Estimates for ideal, clean interfaces

{"formula": "R-3 ZnPtF6(01-12) on Pbcm PbO(100)", "xc": "ML-r²SCAN+rVV10", "work per unit area to separate the interface into two free surfaces [J/m²]": 0.49}
{"formula": "cubic Y2C3 (110)/orthorhombic Zr2Se (110) junction", "xc": "ML-r²SCAN+rVV10", "work per unit area to separate the interface into two free surfaces [J/m²]": 2.95}
{"formula": "tetragonal GeO2 (101)/hexagonal BaAl2O4 (0001) junction", "xc": "ML-r²SCAN+rVV10", "work per unit area to separate the interface into two free surfaces [J/m²]": 2.13}
{"formula": "hexagonal Ni3N (10-11)/hexagonal Ho (10-10) junction", "xc": "ML-r²SCAN+rVV10", "work per unit area to separate the interface into two free surfaces [J/m²]": 4.19}
{"formula": "rhombohedral CdCl2 (0001)/cubic NaI (100) junction", "xc": "ML-r²SCAN+rVV10", "work per unit area to separate the interface into two free surfaces [J/m²]": 0.16}
{"formula": "rhombohedral AlF3 (11-20)/cubic Rb2Te (110) junction", "xc": "ML-r²SCAN+rVV10", "work per unit area to separate the interface into two free surfaces [J/m²]": 0.52}
{"formula": "orthorhombic CsPbBr3 (010)/orthorhombic Sr3As4 (010) junction", "xc": "ML-r²SCAN+rVV10", "work per unit area to separate the interface into two free surfaces [J/m²]": 0.91}
{"formula": "hexagonal BeO (11-20)/rhombohedral Y6WO12 (01-12) junction", "xc": "ML-r²SCAN+rVV10", "work per unit area to separate the interface into two free surfaces [J/m²]": 0.85}
{"formula": "hexagonal CoSn (20-21)/rhombohedral Ga2O3 (10-11) junction", "xc": "ML-r²SCAN+rVV10", "remark": "this method failed a lab check: work of separation", "work per unit area to separate the interface into two free surfaces [J/m²]": 1.56}
{"formula": "P-4m2 Ga2AsP(100) [zincblende (110)] on I-42d CuGaSe2(110)", "xc": "ML-r²SCAN+rVV10", "work per unit area to separate the interface into two free surfaces [J/m²]": 1.56}
{"formula": "orthorhombic TaB (111)/cubic ZnS (110) junction", "xc": "ML-r²SCAN+rVV10", "remark": "this method failed a lab check: work of separation", "work per unit area to separate the interface into two free surfaces [J/m²]": 1.69}
{"formula": "tetragonal Ti5Te4 (110)/rhombohedral Y2C (0001) junction", "xc": "ML-r²SCAN+rVV10", "work per unit area to separate the interface into two free surfaces [J/m²]": 1.61}
{"formula": "hexagonal NiSb (10-10)/cubic ZnS (110) junction", "xc": "ML-r²SCAN+rVV10", "remark": "this method failed a lab check: work of separation", "work per unit area to separate the interface into two free surfaces [J/m²]": 0.37}
{"formula": "rhombohedral Y2C (0001)/orthorhombic Ag3Sn (021) junction", "xc": "ML-r²SCAN+rVV10", "work per unit area to separate the interface into two free surfaces [J/m²]": 2.3}
{"formula": "trigonal ZrTe2 (0001)/rhombohedral Ba2BiSbO6 (10-11) junction", "xc": "ML-r²SCAN+rVV10", "remark": "this method failed a lab check: work of separation", "work per unit area to separate the interface into two free surfaces [J/m²]": 0.34}
{"formula": "cubic PtIn2 (111)/cubic ZnS (110) junction", "xc": "ML-r²SCAN+rVV10", "remark": "this method failed a lab check: work of separation", "work per unit area to separate the interface into two free surfaces [J/m²]": 0.66}
{"formula": "cubic Li2AgSb (100)/cubic SiC2N4 (100) junction", "xc": "ML-r²SCAN+rVV10", "work per unit area to separate the interface into two free surfaces [J/m²]": 1.61}
{"formula": "cubic NdMg2 (110)/hexagonal Nb3Se4 (10-10) junction", "xc": "ML-r²SCAN+rVV10", "work per unit area to separate the interface into two free surfaces [J/m²]": 1.76}
{"formula": "Im-3m Nb(100) on F-43m AgI(100)", "xc": "ML-r²SCAN+rVV10", "remark": "this method failed a lab check: work of separation", "work per unit area to separate the interface into two free surfaces [J/m²]": 1.89}
{"formula": "tetragonal Ba2Nb5O9 (001)/cubic PbTe (100) junction", "xc": "ML-r²SCAN+rVV10", "remark": "this method failed a lab check: work of separation", "work per unit area to separate the interface into two free surfaces [J/m²]": 0.79}
{"formula": "cubic Pt (100)/hexagonal SrAgP (10-12) junction", "xc": "ML-r²SCAN+rVV10", "remark": "this method failed a lab check: work of separation", "work per unit area to separate the interface into two free surfaces [J/m²]": 3.03}
{"formula": "P42/mnm RuIn3(101) on Pm-3m KMgH3(110)", "xc": "ML-r²SCAN+rVV10", "work per unit area to separate the interface into two free surfaces [J/m²]": 1.23}
{"formula": "cubic MnS (100)/tetragonal Ca4Sb2O (001) junction", "xc": "ML-r²SCAN+rVV10", "work per unit area to separate the interface into two free surfaces [J/m²]": 0.61}
{"formula": "cubic GeTe (100)/cubic PbS (111) junction", "xc": "ML-r²SCAN+rVV10", "work per unit area to separate the interface into two free surfaces [J/m²]": 0.3}
{"formula": "P4/nmm BiOF(001) on Fm-3m NdN(100)", "xc": "ML-r²SCAN+rVV10", "work per unit area to separate the interface into two free surfaces [J/m²]": 1.3}
{"formula": "Im-3m V(110) on Pnma CaZrO3(100)", "xc": "ML-r²SCAN+rVV10", "remark": "this method failed a lab check: work of separation", "work per unit area to separate the interface into two free surfaces [J/m²]": 2.56}
{"formula": "cubic TiRu (100)/orthorhombic Ca2Sn (100) junction", "xc": "ML-r²SCAN+rVV10", "remark": "this method failed a lab check: work of separation", "work per unit area to separate the interface into two free surfaces [J/m²]": 2.35}
{"formula": "hexagonal Cr2AlC (0001)/cubic Ca3BiN (110) junction", "xc": "ML-r²SCAN+rVV10", "remark": "this method failed a lab check: work of separation", "work per unit area to separate the interface into two free surfaces [J/m²]": 1.18}
{"formula": "orthorhombic CaAg (010)/monoclinic Ba3P14 (010) junction", "xc": "ML-r²SCAN+rVV10", "remark": "this method failed a lab check: work of separation", "work per unit area to separate the interface into two free surfaces [J/m²]": 1.1}
{"formula": "tetragonal TiAl (110)/cubic K2O (111) junction", "xc": "ML-r²SCAN+rVV10", "remark": "this method failed a lab check: work of separation", "work per unit area to separate the interface into two free surfaces [J/m²]": 0.48}
{"formula": "tetragonal NbIr (110)/hexagonal VP (10-10) junction", "xc": "ML-r²SCAN+rVV10", "work per unit area to separate the interface into two free surfaces [J/m²]": 4.25}
{"formula": "rhombohedral As (0001)/cubic Ag2MoO4 (110) junction", "xc": "ML-r²SCAN+rVV10", "remark": "this method failed a lab check: work of separation", "work per unit area to separate the interface into two free surfaces [J/m²]": 0.63}